Surrogate-model predictions

{"formula": "Ba₄Ta₂O₉(0001) (P6₃/m)/CaCrO₄(110) (I4₁/amd) interface", "xc": "surrogate r²SCAN+rVV10", "work of separation per unit area [J m-2]": 0.73}
{"formula": "Nb₂AlC(0001) (P6₃/mmc)/YSi(001) (Cmcm) interface", "xc": "surrogate r²SCAN+rVV10", "work of separation per unit area [J m-2]": 3.11}
{"formula": "Pm-3m Sc3InN(110) on I4/mcm CuAl2(211)", "xc": "surrogate r²SCAN+rVV10", "work of separation per unit area [J m-2]": 2.3}
{"formula": "NbAs₂(101̄) (C2/m)/WN(0001) (P6̄m2) interface", "xc": "surrogate r²SCAN+rVV10", "work of separation per unit area [J m-2]": 3.14}
{"formula": "Cr₅B₃(001) (I4/mcm)/PtIn₂(111) (Fm3̄m) interface", "xc": "surrogate r²SCAN+rVV10", "work of separation per unit area [J m-2]": 3.07}
{"formula": "ThOS(001) (P4/nmm)/Rh₂S₃(010) (Pbcn) interface", "xc": "surrogate r²SCAN+rVV10", "work of separation per unit area [J m-2]": 0.59}
{"formula": "CdSiAs₂(110) (I4̄2d)/CaMg₂Sb₂(0001) (P3̄m1) interface", "xc": "surrogate r²SCAN+rVV10", "work of separation per unit area [J m-2]": 0.66}
{"formula": "ScSe(100) (Fm3̄m)/SrNb₄O₆(001) (P4/mmm) interface", "xc": "surrogate r²SCAN+rVV10", "work of separation per unit area [J m-2]": 1.11}
{"formula": "CaO(100) (Fm3̄m)/CdAs₂O₆(101̄2) (P3̄1m) interface", "xc": "surrogate r²SCAN+rVV10", "work of separation per unit area [J m-2]": 1.11}
{"formula": "Cd(0001)/B-terminated W₂B(001)", "xc": "surrogate r²SCAN+rVV10", "remark": "this method has passed no lab check, and failed one on pairs that react", "interface separation energy [J m-2]": 1.73}
{"formula": "Zr₅Al₃C(101̄1) (P6₃/mcm)/TaTe₂(201̄) (C2/m) interface", "xc": "surrogate r²SCAN+rVV10", "work of separation per unit area [J m-2]": 1.62}
{"formula": "SrTiO₃(100) (Pm3̄m)/KZnF₃(100) (Pm3̄m) interface", "xc": "surrogate r²SCAN+rVV10", "work of separation per unit area [J m-2]": 2.11}